Values estimated by a neural network for known or invented materials

When Sc3Pt2Pd (P4/mmm) is calculated with ML-DFT (r2SCAN), the smallest intraband plasma frequency is 5.8 eV.
We ran ML-DFT (r2SCAN) on C4 Mo1 Ta4 (P3m1, #156) and found that its smallest intraband plasma frequency is 2.9 eV.
When Ga2 Mg1 Pd15 Sn2 Ti1 (P4/mmm, #123) is calculated with ML-DFT (r2SCAN), the smallest intraband plasma frequency is 2.7 eV.
We ran ML-DFT (r2SCAN) on Hf1 In1 Ti1 Zn2 (Amm2, #38) and found that its smallest intraband plasma frequency is 2.7 eV.
When Ca2 Ir2 Rh1 (Immm, #71) is calculated with ML-DFT (r2SCAN), the smallest intraband plasma frequency is 1.5 eV.
We ran ML-DFT (r2SCAN) on La1 N2 Ni1 (Cmcm, #63) and found that its smallest intraband plasma frequency is 1.4 eV.
We ran ML-DFT (r2SCAN) on Ba9 Ge7 N8 Rh7 (Pmmn, #59) and found that its smallest intraband plasma frequency is 0.3 eV.
When B4 Mg2 Re5 (Fmmm, #69) is calculated with ML-DFT (r2SCAN), the smallest intraband plasma frequency is 2.6 eV.
We ran ML-DFT (r2SCAN) on La2 Pt1 Sn1 Sr2 (P2_1/m, #11) and found that its smallest intraband plasma frequency is 1.1 eV.
When Au1 Pt3 Y3 (Imm2, #44) is calculated with ML-DFT (r2SCAN), the smallest intraband plasma frequency is 3.0 eV.
We ran ML-DFT (r2SCAN) on Hf1 Ta1 V2 (P4/mmm, #123) and found that its smallest intraband plasma frequency is 3.1 eV.
When Ba2AgZn3Sc4 (P-4m2) is calculated with ML-DFT (r2SCAN), the smallest intraband plasma frequency is 1.5 eV.
We ran ML-DFT (r2SCAN) on TaCrZn (Pnma) and found that its smallest intraband plasma frequency is 1.8 eV.
We ran ML-DFT (r2SCAN) on Ca1 Cu7 Zn5 (Imm2, #44) and found that its smallest intraband plasma frequency is 5.6 eV.
We ran ML-r2SCAN+rVV10 on F8 Mo2 Na1 (C2/m, #12) and found that its smallest intraband plasma frequency is 0.0 eV.
When Dy5 S7 (C2/m, #12) is calculated with ML-DFT (r2SCAN), the smallest intraband plasma frequency is 0.8 eV.